Neural-network predictions for materials that may not exist (not calculations):

Ruddlesden-Popper Sr2MnO4, (110) facet
functional: ML-r²SCAN+U
estimated gap at face: 0.83 eV

BiAlS3 in #11, (10-2) facet
functional: ML-r²SCAN+rVV10
estimated gap at face: 1.58 eV

AgYO2 in C2/c, (001) surface
functional: ML-r2SCAN
estimated gap at face: 1.82 eV

barium carbonate in #189, (11-20) facet
functional: ML-r2SCAN
estimated gap at face: 4.29 eV

InBSb2 in #122, (110) facet
functional: ML-r²SCAN+rVV10
estimated gap at face: 0.37 eV

ordered Ca3Sb1.5P0.5 in #14, (10-1) facet
functional: ML-r²SCAN+rVV10
estimated gap at face: 1.09 eV

CaHfV2O8 in #82, (001) facet
functional: ML-r2SCAN
estimated gap at face: 2.78 eV

ZrCN2 in #166, (01-12) facet
functional: ML-r2SCAN
estimated gap at face: 1.98 eV

Mg17Sc3ZnN15 in I4132, (110) surface
functional: ML-r2SCAN
estimated gap at face: 0.91 eV

K2NiF4-type dirubidium manganese tetrafluoride, (110) facet
functional: ML-r²SCAN+U
estimated gap at face: 3.69 eV

PbMoF6 in #148, (01-12) facet
functional: ML-r²SCAN+U
estimated gap at face: 1.66 eV

orthorhombic lanthanum rhodium oxide, (010) facet
functional: ML-r2SCAN
estimated gap at face: 0.47 eV